# A fitted model's guesses for real and hypothetical materials (not simulated directly)

According to ML-r2SCAN+rVV10 with HSE06 band edges, an Ir(100) (Fm-3m)/Ca₃Ti₂O₇(100) (Cmc2₁) stack (remark: this method failed a lab check) has an electron barrier of 0.7 eV.
According to ML-r2SCAN+U, Cu₂MgO₄ (space group I4₁/a) has a hole mass of 5 m_e.
According to ML-DFT (r2SCAN), BaDy2MnO5 (space group Pnma) has an electron effective mass of 1.4 m_e.
According to ML-DFT (PBEsol), ScTiNi2Be18Si4 (space group I4/mcm) has a formation energy of -0.2 eV/atom.
At the ML-r2SCAN+rVV10 level, a dilute Ga impurity in Ge (space group P6₃/mmc) shows a heat of solution from its element of 0.1 eV.
At the ML model of a dielectric-dependent hybrid + SOC level, an YLuO₃/BaSnₓGe₁₋ₓO₃ (x = 0.5) heterostructure, strained to LaAl₀.₂₅Sc₀.₇₅O₃ (001) (remark: this method failed a lab check) shows an electron barrier from the first layer into the second of -4.0 eV.
At the ML-DFT (r2SCAN) level, CuMgTe₂ (space group R3m) shows a shear modulus of 10 GPa.
According to ML-r2SCAN+rVV10, the arsenic–lanthanum anti-site defect pair in La₄As₃ (space group I-43d) (charge: 0) has an energy to exchange two nearby atoms of 5.2 eV.
At the ML-r2SCAN+rVV10 level, PbI₂ monolayer on a Rh(100) electrode shows a unrelaxed work of separation of 1.9 J/m².
According to ML-DFT (r2SCAN), Tl-doped Cu at 900 K has a free energy of segregation to grain boundaries of -0.7 eV.
At the ML-DFT (PBEsol) level, Nb₂Pt (space group Fmmm) shows a bulk modulus of 231 GPa.
According to ML-DFT (r2SCAN), LiTbP₄O₁₂ (space group P2₁/c) has a formation energy of -2.7 eV/atom.